Learned estimates of DFT results for known or invented materials (not calculations):

Calculations on the $\mathrm{Ca_{Al}}$ defect in orthorhombic AlMnNaO$_4$ (Pmmn) with ML-DFT (r2SCAN) (remark: further charges may be stable) yield a (+/0) thermodynamic transition level above the valence band edge of 0.71 eV. Calculations on the $\mathrm{Ba_{i}}$ defect in orthorhombic MgBaSi (Pnma) with ML-hybrid DFT (HSE06) (remark: further charges may be stable) yield a (+/0) thermodynamic transition level above the valence band edge of 0.29 eV. With ML-DD-RSH-CAM, we obtain for Te on As's site in Sr2Zn2As3 (C2/m) (remark: further charges may be stable) a (+/0) thermodynamic transition level above the valence band edge of 0.64 eV. Calculations on the $\mathrm{V_{N}}$ defect in trigonal BaSi$_2$N$_6$ (P$\bar{3}$1m) with ML-r2SCAN with HSE06 band edges (remark: further charges may be stable) yield a (+/0) thermodynamic transition level above the valence band edge of 2.58 eV.